Surrogate-model predictions

When P63/mmc Zr(10-10) on P4/mmm CoPt(001) is calculated with ML-r²SCAN+rVV10, the work of separation is 5.11 J/m².
When antifluorite K2Te(111) with a cubic NbO(100) overlayer is calculated with ML-r²SCAN+rVV10 (remark: this method failed a lab check: work of separation), the work of separation is 0.46 J/m².